ML estimates for materials that may not exist

With an ML model of a dielectric-dependent hybrid+SOC, we obtain for KTa0.5Nb0.5O3/PbTiO3 on SrHf0.25Ti0.75O3(001) (remark: this method failed a lab check) a VBO (KTa₀.₅Nb₀.₅O₃ − PbTiO₃) of -1.15 eV. With an ML model of a dielectric-dependent hybrid+SOC, we obtain for SrSnO3/PbHf0.25Ti0.75O3 on CaTiO3(001) (remark: this method failed a lab check) a VBO (SrSnO₃ − PbHf₀.₂₅Ti₀.₇₅O₃) of -1.98 eV. With an ML model of a dielectric-dependent hybrid+SOC, we obtain for the interface of potassium niobate with KNb₀.₇₅Ta₀.₂₅O₃ grown on Ba₀.₅Sr₀.₅Hf₀.₂₅Sn₀.₇₅O₃(001) (remark: this method failed a lab check) a VBO (KNbO₃ − KTa₀.₂₅Nb₀.₇₅O₃) of 0.06 eV. With an ML model of a dielectric-dependent hybrid+SOC, we obtain for the interface of Bi₀.₅Y₀.₅ScO₃ with silver niobate grown on BaSn₀.₂₅Ti₀.₇₅O₃(001) (remark: this method failed a lab check) a VBO (Y₀.₅Bi₀.₅ScO₃ − AgNbO₃) of 0.05 eV. Calculations on the interface of strontium zirconate with Pb₀.₅Ba₀.₅ZrO₃ grown on Sr₀.₅Pb₀.₅HfO₃(001) with an ML model of a dielectric-dependent hybrid+SOC (remark: this method failed a lab check) yield a VBO (SrZrO₃ − Ba₀.₅Pb₀.₅ZrO₃) of -1.03 eV. With an ML model of a dielectric-dependent hybrid+SOC, we obtain for the interface of calcium zirconate with potassium niobate grown on KTaO₃(001) (remark: this method failed a lab check) a VBO (CaZrO₃ − KNbO₃) of -0.48 eV. With an ML model of a dielectric-dependent hybrid+SOC, we obtain for the interface of BaTi₀.₂₅Zr₀.₇₅O₃ with Pb₀.₅Sr₀.₅SnO₃ grown on PbZr₀.₅Hf₀.₅O₃(001) (remark: this method failed a lab check) a VBO (BaZr₀.₇₅Ti₀.₂₅O₃ − Sr₀.₅Pb₀.₅SnO₃) of -0.46 eV. With an ML model of a dielectric-dependent hybrid+SOC, we obtain for the interface of β-Al₀.₂₅In₀.₅Ga₁.₂₅O₃ with β-Ga₁.₇₅Al₀.₂₅O₃ grown on β-Al₀.₂₅In₀.₂₅Ga₁.₅O₃(001) (remark: this method failed a lab check) a VBO (β-Al₀.₂₅In₀.₅Ga₁.₂₅O₃ − β-Al₀.₂₅Ga₁.₇₅O₃) of 0.12 eV. With an ML model of a dielectric-dependent hybrid+SOC, we obtain for the interface of SrGe₀.₇₅Zr₀.₂₅O₃ with K₀.₅Ag₀.₅Ta₀.₂₅Sb₀.₇₅O₃ grown on KTaO₃(001) (remark: this method failed a lab check) a VBO (SrZr₀.₂₅Ge₀.₇₅O₃ − K₀.₅Ag₀.₅Ta₀.₂₅Sb₀.₇₅O₃) of 0.00 eV. Calculations on LaSc0.5In0.5O3/Ba0.5Pb0.5ZrO3 on Ba0.5Pb0.5Sn0.5Ti0.5O3(001) with an ML model of a dielectric-dependent hybrid+SOC (remark: this method failed a lab check) yield a VBO (LaSc₀.₅In₀.₅O₃ − Ba₀.₅Pb₀.₅ZrO₃) of -0.57 eV. With an ML model of a dielectric-dependent hybrid+SOC, we obtain for the interface of Ba₀.₅Sr₀.₅Sn₀.₂₅Ge₀.₇₅O₃ with lead hafnate grown on La₀.₅Y₀.₅ScO₃(001) (remark: this method failed a lab check) a VBO (Ba₀.₅Sr₀.₅Sn₀.₂₅Ge₀.₇₅O₃ − PbHfO₃) of -0.79 eV. Calculations on β-AlIn0.25Ga0.75O3/β-Ga2O3 on β-Al1.5In0.5O3(001) with an ML model of a dielectric-dependent hybrid+SOC (remark: this method failed a lab check) yield a VBO (β-AlIn₀.₂₅Ga₀.₇₅O₃ − β-Ga₂O₃) of -0.14 eV. Calculations on the interface of BaTi₀.₅Hf₀.₅O₃ with Ba₀.₅Sr₀.₅Zr₀.₅Sn₀.₅O₃ grown on LaInO₃(001) with an ML model of a dielectric-dependent hybrid+SOC (remark: this method failed a lab check) yield a VBO (BaHf₀.₅Ti₀.₅O₃ − Ba₀.₅Sr₀.₅Zr₀.₅Sn₀.₅O₃) of 0.53 eV. Calculations on the interface of potassium tantalate with Ag₀.₅K₀.₅NbO₃ grown on SrTiO₃(001) with an ML model of a dielectric-dependent hybrid+SOC (remark: this method failed a lab check) yield a VBO (KTaO₃ − K₀.₅Ag₀.₅NbO₃) of -0.72 eV. With an ML model of a dielectric-dependent hybrid+SOC, we obtain for the interface of BaTi₀.₇₅Sn₀.₂₅O₃ with calcium stannate grown on KNb₀.₇₅Sb₀.₂₅O₃(001) (remark: this method failed a lab check) a VBO (BaSn₀.₂₅Ti₀.₇₅O₃ − CaSnO₃) of 0.73 eV. Calculations on the interface of Pb₀.₅Sr₀.₅HfO₃ with bismuth indate grown on SrHfO₃(001) with an ML model of a dielectric-dependent hybrid+SOC (remark: this method failed a lab check) yield a VBO (Sr₀.₅Pb₀.₅HfO₃ − BiInO₃) of -0.02 eV.